# Output of a DFT surrogate for materials that may not exist (not first-principles results)

When Si vacancy diffusion in molybdenum disilicide (MoSi2) (P6_422, No. 181) (path: the easiest) is calculated with ML-r2SCAN on a learned potential's paths, the migration energy ΔE_m is 0.43 eV.
When O vacancy diffusion in rocksalt beryllium oxide (ion charge: -2, path: the easiest) is calculated with ML-HSE06 on a learned potential's paths, the migration energy ΔE_m is 2.04 eV.
When Pt migration by the interstitial mechanism in Y3Ti2PtO4 (P4mm) (path: the easiest) is calculated with ML-r2SCAN on a learned potential's paths, the migration energy ΔE_m is 0.79 eV.
When Mg vacancy diffusion in CdMg2SSe2 (Fddd, No. 70) (ion charge: 2, path: the easiest) is calculated with ML-r2SCAN+rVV10 on a learned potential's paths, the migration energy ΔE_m is 0.81 eV.
When F vacancy diffusion in magnesium fluoride (MgF2) (P4_2/mnm, No. 136) (ion charge: -1, path: the easiest) is calculated with ML-r2SCAN on a learned potential's paths, the migration energy ΔE_m is 0.55 eV.
We ran ML-HSE06 on a learned potential's paths on Se migration by the interstitial mechanism in BaZnSe2 (P-4m2) (path: the easiest) and found that its migration energy ΔE_m is 0.41 eV.
We ran ML-HSE06 on a learned potential's paths on Te_i diffusion in cadmium telluride (CdTe) (F-43m, No. 216) (path: the easiest) and found that its migration energy ΔE_m is 0.15 eV.
We ran ML-r2SCAN on a learned potential's paths on Ti_i diffusion in Mo2TiC2 (R-3m, No. 166) (path: the easiest) and found that its migration energy ΔE_m is 1.41 eV.
We ran ML-r2SCAN on a learned potential's paths on O migration by the vacancy mechanism in Hf7ZrO16 (I-4m2) (charge: -2, path: the easiest) and found that its migration energy ΔE_m is 0.34 eV.
When Cs migration by the interstitial mechanism in CsAu2As (Cmcm) (path: the easiest) is calculated with ML-r2SCAN on a learned potential's paths, the migration energy ΔE_m is 0.19 eV.
We ran ML-HSE06 on a learned potential's paths on Cd migration by the vacancy mechanism in CdTi2O5 (Cmcm) (charge: 2, path: the easiest) and found that its migration energy ΔE_m is 0.88 eV.
When Ni_i diffusion in HfNi2O4 (Pnma, No. 62) (ion charge: 2, path: the easiest) is calculated with ML-r2SCAN+U on a learned potential's paths, the migration energy ΔE_m is 1.04 eV.
We ran ML-r2SCAN on a learned potential's paths on Fe migration by the interstitial mechanism in Fe6Ga2C (P4/mmm) (path: the easiest) and found that its migration energy ΔE_m is 0.60 eV.
When Pd vacancy diffusion in Pd2Cr (P6_222, No. 180) (path: the easiest) is calculated with ML-r2SCAN on a learned potential's paths, the migration energy ΔE_m is 0.92 eV.
When P_i diffusion in Ge3Bi2P6 (R-3m, No. 166) (path: the easiest) is calculated with ML-r2SCAN+rVV10 on a learned potential's paths, the migration energy ΔE_m is 0.71 eV.
When Ge_i diffusion in Al9Nb2Sr3Ge16 (Cm, No. 8) (path: the easiest) is calculated with ML-r2SCAN on a learned potential's paths, the migration energy ΔE_m is 0.47 eV.
We ran ML-r2SCAN on a learned potential's paths on O_i diffusion in Sc2NaO6 (P-31m, No. 162) (path: the easiest) and found that its migration energy ΔE_m is 1.10 eV.
We ran ML-r2SCAN on a learned potential's paths on Zn vacancy diffusion in MoZn3P4 (Pmn2_1, No. 31) (ion charge: 2, path: the easiest) and found that its migration energy ΔE_m is 1.14 eV.
We ran ML-r2SCAN on a learned potential's paths on O migration by the interstitial mechanism in SrNbO3 (Pm-3m) (path: the easiest) and found that its migration energy ΔE_m is 0.58 eV.
We ran ML-r2SCAN on a learned potential's paths on Zr vacancy diffusion in Zr7Co (P-6m2, No. 187) (path: the easiest) and found that its migration energy ΔE_m is 0.56 eV.
When Pb vacancy diffusion in La2PbTeO8 (P-1, No. 2) (ion charge: 1, path: the easiest) is calculated with ML-r2SCAN on a learned potential's paths, the migration energy ΔE_m is 2.14 eV.
We ran ML-r2SCAN on a learned potential's paths on Tl vacancy diffusion in thallium uranate (Tl2UO4) (I4/mmm, No. 139) (ion charge: 1, path: the easiest) and found that its migration energy ΔE_m is 0.81 eV.
We ran ML-HSE06 on a learned potential's paths on Se_i diffusion in tin diselenide (SnSe2) (R3m, No. 160) (path: the easiest) and found that its migration energy ΔE_m is 0.55 eV.
When Gd vacancy diffusion in Er5Gd3O12 (Ia-3d, No. 230) (ion charge: 3, path: the easiest) is calculated with ML-r2SCAN on a learned potential's paths, the migration energy ΔE_m is 2.79 eV.